Estimates, from a fitted model

ML-estimated Debye temperature [kelvin]
Mn3Hg | 270
AgRu2Se3.86S0.14 | 190
Nd5Cu6Ru2 | 200
KLuSe2 | 230
ZrV2Ni2S2In4 | 280
BaPt2Rh3 | 280
NiTeS (P-3m1) | 240
NaOs2O6 | 350
LuRhAg4 | 230
K2SbP | 190
Ni4Sb9.33Sn2.67 (Im-3) | 240
La4Te10P3Ru3Se3 | 200
Mn2.15In0.5Ir5C1.5 | 260
CsSm2CoO2 | 210
CuZn2InO4 (F-43m) | 370
LaTl2Sb2 (I4/mmm) | 160
W5OB2 | 400
Pt41N8 | 210
LaGe11Pd | 290
LuMoC2 | 500
NaMg0.6Be0.4As | 320
Co2Pt | 350
YNi2As2 | 330
Fe0.97Co0.03 | 460